Task: estimate the ML-r²SCAN result for AlB5O8(OH)2 [C2].
Answer: second-order elastic constant C66 131.9 GPa

Q: What does ML-r2SCAN+rVV10 give for ZnFeO2 [P-4m2]?
A: The second-order elastic constant C66 is 30.3 GPa.

Task: estimate the ML-r²SCAN result for Pa3Ta2Al5O20 [Pnc2].
Answer: second-order elastic constant C66 96.2 GPa

Q: What does ML-r²SCAN give for ScZr2InN [P4/mmm]?
A: The second-order elastic constant C66 is 53.0 GPa.

Task: estimate the ML-r²SCAN result for La5In20CuPt3 [P4_2/mmc].
Answer: second-order elastic constant C66 36.2 GPa

Q: What does ML-r²SCAN give for Ba2Zn2Ag5Sb3Ir4 [P-4m2]?
A: The second-order elastic constant C66 is 21.4 GPa.

Task: estimate the ML-r²SCAN result for Ti3Co2Cu [Cmmm].
Answer: second-order elastic constant C66 60.5 GPa

Q: What does ML-r2SCAN+rVV10 give for K7LiTe4Br24 [P-1]?
A: The second-order elastic constant C66 is 7.0 GPa.

Task: estimate the ML-r2SCAN+U result for CoPt2O6 [Fmmm].
Answer: second-order elastic constant C66 75.9 GPa

Task: estimate the ML-r2SCAN+U result for FeAg2CrF8 [P2/m].
Answer: second-order elastic constant C66 20.0 GPa

Task: estimate the ML-r²SCAN result for MgGa2CuPdAu [C2].
Answer: second-order elastic constant C66 42.9 GPa

Task: estimate the ML-r2SCAN+U result for CaAg2GaF8 [P2/m].
Answer: second-order elastic constant C66 12.8 GPa